# Properties predicted by machine learning for real and hypothetical materials

Formula; Theory; Remark; Gravimetric density [g/cm^3]
amorphous Zr84Ba16 oxide; ML-r²SCAN+rVV10; a learned potential made the glass; 5.4